Formula; Theory; Remark; Work of separation [J/m²]
In(110)/Ge₃N₄(10-10) stack; ML-r2SCAN+rVV10; this method failed a lab check; 1.93
P6/mmm SrPd5(0001) on I41/a SrZnF4(001); ML-r2SCAN+rVV10; this method failed a lab check; 0.89
NbP(001)/NaI(100) stack; ML-r2SCAN+rVV10; this method failed a lab check; 0.80
Pt(111)/N(111) (Fd-3m) stack; ML-r2SCAN+rVV10; this method failed a lab check; 1.38
P63/mmc Ta4AlC3(0001) on P2/c ZnWO4(010); ML-r2SCAN+rVV10; this method failed a lab check; 2.20
P42/nmc Nb4O5(100) on R-3m LaSb5O12(10-14); ML-r2SCAN+rVV10; this method failed a lab check; 3.29
Sr₂ZnN₂(001)/CuGaO₂(01-12) stack; ML-r2SCAN+rVV10; this method failed a lab check; 1.13
AuSn(10-10)/CuInSe₂(101) stack; ML-r2SCAN+rVV10; this method failed a lab check; 0.79
P-421m BaSe3(100) on P-4m2 Si3Ge(112) [diamond structure (110)]; ML-r2SCAN+rVV10; this method failed a lab check; 1.39
P63/mmc Sc2O2S(0001) on Pnma SnSe(100); ML-r2SCAN+rVV10; this method failed a lab check; 0.36
Fd-3m NdPt2(100) on Cmcm NbB(010), fit 3; ML-r2SCAN+rVV10; this method failed a lab check; 3.82
Mg(0001)/AlB₂(10-11) stack; ML-r2SCAN+rVV10; this method failed a lab check; 1.68
Pca21 ZrO2(100) on Pnma NiSi(001); ML-r2SCAN+rVV10; this method failed a lab check; 1.79
As₂O₅(101)/WTe₂(001) stack; ML-r2SCAN+rVV10; this method failed a lab check; 0.38
MgGeAs₂(110)/Ge(111) stack; ML-r2SCAN+rVV10; this method failed a lab check; 1.48
Si(100)/Ta₂Se₃(10-1) stack; ML-r2SCAN+rVV10; this method failed a lab check; 0.84
Ti₅Al₂C₃(0001)/NiO(100) stack; ML-r2SCAN+rVV10; this method failed a lab check; 3.69
P63/mmc Ti2AlC(0001) on Fm-3m Rb2S(111); ML-r2SCAN+rVV10; this method failed a lab check; 0.70
R-3m PtCoO2(0001) on F-43m NbFeSb(100); ML-r2SCAN+rVV10; this method failed a lab check; 5.02
R-3c AlF3(01-12) on Fm-3m ZrO2(111); ML-r2SCAN+rVV10; this method failed a lab check; 1.04
Cr(100)/Au(100) stack, lattice match 3; ML-r2SCAN+rVV10; this method failed a lab check; 3.02
ThOS(001)/ZnIn₂Te₄(100) stack; ML-r2SCAN+rVV10; this method failed a lab check; 0.19
MnGa(001)/ScPt₃(110) stack, lattice match 2; ML-r2SCAN+rVV10; this method failed a lab check; 4.67
PbO(100)/Mo₃Ga(111) stack; ML-r2SCAN+rVV10; this method failed a lab check; 1.54